Q: What does ML-r2SCAN give for rhombohedral Mg2ScPaO6 (R3) (for T = 300 K)?
A: The isochoric volumetric heat capacity is 2.70 MJ/(m³ K).

Task: estimate the ML-r2SCAN result for rhombohedral Ca5VP4 (R-3m) (for T = 300 K).
Answer: isochoric volumetric heat capacity 1.53 MJ/(m³ K)

Task: estimate the ML-r2SCAN+U result for monoclinic InNiTeO6 (C2) (for T = 300 K).
Answer: isochoric volumetric heat capacity 2.67 MJ/(m³ K)

Q: What does ML-r2SCAN give for orthorhombic BeTa2O6 (Pmn2_1) (for T = 300 K)?
A: The isochoric volumetric heat capacity is 2.70 MJ/(m³ K).

Q: What does ML-r2SCAN+rVV10 give for triclinic Fr3Er2TmTe6 (P-1) (for T = 300 K)?
A: The isochoric volumetric heat capacity is 1.04 MJ/(m³ K).

Q: What does ML-r2SCAN+rVV10 give for monoclinic Ba2GeTe4 (P2_1/m) (for T = 300 K)?
A: The isochoric volumetric heat capacity is 1.08 MJ/(m³ K).

Task: estimate the ML-r2SCAN result for LiCaAlN2 (P21/c) (at 300 K).
Answer: isochoric volumetric heat capacity 2.65 MJ/(m³ K)

Task: estimate the ML-r2SCAN result for BaSrSiSe4 (I4mm) (at 300 K).
Answer: isochoric volumetric heat capacity 1.34 MJ/(m³ K)

Q: What does ML-r2SCAN give for trigonal magnesium dodecahydro-closo-dodecaborate (P31c) (for T = 300 K)?
A: The isochoric volumetric heat capacity is 1.74 MJ/(m³ K).

Q: What does ML-r2SCAN give for cubic O15V4 (I-43d) (for T = 300 K)?
A: The isochoric volumetric heat capacity is 2.08 MJ/(m³ K).

Task: estimate the ML-r2SCAN+U result for Ba3Mg2Co(SiO3)6 (P-1) (at 300 K).
Answer: isochoric volumetric heat capacity 2.14 MJ/(m³ K)

Q: What does ML-r2SCAN give for monoclinic ZnGeAsCl (Cc) (for T = 300 K)?
A: The isochoric volumetric heat capacity is 1.61 MJ/(m³ K).

Q: What does ML-r2SCAN+rVV10 give for SrCaY4S8 (R3m) (at 300 K)?
A: The isochoric volumetric heat capacity is 1.39 MJ/(m³ K).

Q: What does ML-r2SCAN give for Sm2Pt2O7 pyrochlore (for T = 300 K)?
A: The isochoric volumetric heat capacity is 2.52 MJ/(m³ K).

Q: What does ML-r2SCAN give for YbAgW2O8 (P2/c) (at 300 K)?
A: The isochoric volumetric heat capacity is 2.52 MJ/(m³ K).

Q: What does ML-r2SCAN+rVV10 give for Al4Sb3As (P-43m) (at 300 K)?
A: The isochoric volumetric heat capacity is 1.36 MJ/(m³ K).